Estimates for ideal, clean interfaces

P63/mmc PtSn(10-10) on P4/mbm YB4(100) / ML-predicted r2SCAN+rVV10 / work of separation: 2.14 J/m²